Compound & Theory & Remark & n-type barrier height [eV] \\
\hline
IrTe2 on Si(001), with segregated Te & ML-r²SCAN with HSE06 band edges & this method failed a lab check & 0.44 \\